Surrogate-model predictions

According to ML-r2SCAN+rVV10, face-centered cubic Au(110) grown on D8m V5Si3(110) has an ideal work of separation (W_sep) of 3.5 J m⁻².
At the ML-r2SCAN+rVV10 level, cubic Mo3Ga(110) grown on rhombohedral BaTiF6(10-10) (remark: this method failed a lab check: work of separation) shows an ideal work of separation (W_sep) of 0.8 J m⁻².